Estimates for ideal, clean interfaces

- hexagonal Tc(10-11) grown on cubic LuPd(111): ML-estimated r²SCAN+rVV10 W_sep 3.5 J m⁻²
- CsCl-type PrMg(100) grown on cubic TaIr3(111): ML-estimated r²SCAN+rVV10 W_sep 3.5 J m⁻²
- P63/mmc AlTi4N3(0001) on I4/mmm Pa(101): ML-estimated r²SCAN+rVV10 W_sep 4 J m⁻²
- γ-Sr2GeSe4(100) grown on hexagonal CdSe(11-20): ML-estimated r²SCAN+rVV10 W_sep 0.5 J m⁻²